These calculated values have been blurred a little, so none is exact

{"formula": "MgO", "sg": "Fm-3m", "case": "Li at a Mg site next to a Sc_Mg substitution", "xc": "approximate HSE06", "binding energy (positive if they attract) (Fermi level at the conduction band's bottom) [eV]": 0.07}
{"formula": "zinc-blende GaAs", "sg": "F-43m", "case": "In on Ga's site next to a vacancy of Ga", "xc": "approximate HSE06", "remark": "In_Ga–v_Ga can rearrange into a lower defect; v_Ga can rearrange into a lower defect", "binding energy with pair and constituents neutral [eV]": -0.23}
{"formula": "silicon", "case": "As on the Si sublattice and Ge at a site normally held by Si side by side", "xc": "approximate HSE06", "complex binding energy for total charge +1 [eV]": 0.34}
{"formula": "monoclinic ZrO2", "sg": "P21/c", "case": "Sc in place of one Zr atom beside a Ge atom occupying a Zr site", "xc": "approximate HSE06", "pair binding energy (Ge_Zr(0) + Sc_Zr(-1) → Ge_Zr–Sc_Zr(-1)) [eV]": 0.47}
{"formula": "alpha-SnO", "sg": "P4/nmm", "case": "N_O substitutional defect and K at a site normally held by Sn on neighbouring sites", "xc": "approximate HSE06", "binding energy (positive if they attract) (K_Sn(-1) + N_O(-1) → K_Sn–N_O(-2)) [eV]": -1.07}
{"formula": "HfZrO4", "sg": "Pc", "case": "La_Hf-Y_Zr pair, an ordered alloy", "xc": "approximate HSE06", "fixed-charge binding energy for La_Hf(-1) + Y_Zr(-1) → La_Hf–Y_Zr(-2) [eV]": -0.03}
{"formula": "hafnon (HfSiO4)", "case": "O monovacancy as a nearest neighbour of a single Hf vacancy", "xc": "approximate HSE06", "remark": "v_Hf(-4) may not be converged", "fixed-charge binding energy for v_Hf(-4) + v_O(+1) → v_Hf–v_O(-3) [eV]": 2.64}
{"formula": "4H-SiC", "case": "B on Si's site next to Ge on Si's site", "xc": "approximate HSE06", "energy lowering upon pairing, B_Si(-1) + Ge_Si(0) → B_Si–Ge_Si(-1) [eV]": 0.37}
{"formula": "monoclinic HfO2", "case": "F_O-La_Hf complex", "xc": "approximate HSE06", "energy gain upon F_O(-1) + La_Hf(-1) → F_O–La_Hf(-2) [eV]": 0.6}
{"formula": "zinc-blende InP", "case": "nearest-neighbor pair of Mg substituting for In and substitutional Be on the In sublattice", "xc": "approximate HSE06", "complex binding energy with E_F at the valence band's top [eV]": 0.27}
{"formula": "α-quartz GeO2", "sg": "P3121", "case": "N substituting for O immediately neighbouring a vacant O site", "xc": "approximate HSE06", "remark": "N_O–v_O(0) has rearranged away from the named sites", "binding energy of the neutral pair [eV]": 1.24}
{"formula": "beta-Ga2O3", "sg": "C2/m", "case": "nearest-neighbor pair of S substituting for O and Ge on the Ga site", "xc": "approximate HSE06", "binding energy (positive if they attract) (between neutral defects) [eV]": -0.34}
{"formula": "diamond", "case": "nearest-neighbor pair of Ge at a C site and As replacing a C atom", "xc": "approximate HSE06", "binding energy of the complex formed via As_C(+1) + Ge_C(0) → As_C–Ge_C(+1) [eV]": -1.89}
{"formula": "wurtzite AlN", "case": "Mg-on-Al substitution in the first coordination shell of substitutional Si on the Al site", "xc": "approximate HSE06", "binding energy when E_F lies at the valence band's top [eV]": 0.16}
{"formula": "cubic BN", "case": "nearest-neighbor pair of Si on the B site and S replacing a N atom", "xc": "approximate HSE06", "binding energy (positive if they attract) (between neutral defects) [eV]": 0.43}
{"formula": "2H-MoS2", "case": "C at a site normally held by S immediately neighbouring one H atom in an interstitial position", "xc": "approximate HSE06", "pair binding energy for a Fermi level at the conduction band's bottom [eV]": 3.26}